Estimates, from a fitted model

# ML-estimated lattice component of the thermal conductivity [W/(m K)]; ML-estimated thermal expansion coefficient [ppm/K]; ML-estimated Young's modulus [GPa]
Cmce Ba0.01Sr0.99As6Pd10 | 1.06, 14.9, 94
CaKSb | 1.64, 21.2, 34.7
Ta0.2Fe1.8P | 5.6, 11.1, 261
CuIn0.64Al0.36Te2 | 3.87, 9.0, 55
AlCo2Ir | 14.6, 10.3, 219
CuSb3Se5 | 1.00, 14.9, 38.5
MgP2Sn | 14.3, 4.6, 74
GaSb3Sn | 1.86, 12.2, 64